Machine-learning estimates, not calculations

Q: What does surrogate HSE06 give for Li on Ga's site next to interstitial K in β-Ga2O3?
A: The fixed-charge binding energy (q = -1) is 1.6 eV.

Q: What does surrogate HSE06 give for the W_Hf-Mn_i complex in monoclinic HfO2?
A: The complex binding energy, W_Hf(0) + Mn_i(0) → W_Hf–Mn_i(0) is 0.54 eV.

Q: What does ML-estimated HSE06 give for P replacing a C atom next to an extra, interstitial Cl atom in 4H-SiC?
A: The binding energy associated with P_C(+1) + Cl_i(-1) → P_C–Cl_i(0) is 0.56 eV.

Q: What does ML-HSE06 give for a single Mo atom replacing Ga as a nearest neighbour of As on the N sublattice in wurtzite GaN (P63mc)?
A: The neutral binding energy is 0.55 eV.